ML estimates for known or invented materials:

Crystal  Space group  System  Method  Result
BaIn2Ga2NiGe4  P-3m1  -  ML-PBEsol + SOC  electrical resistivity at 300 K 44.3 μΩ cm
Mg$_6$GeO$_8$  Fm$\bar{3}$m  (100) surface plane  ML-DFT (r2SCAN)  surface energy σ 1.08 J m⁻²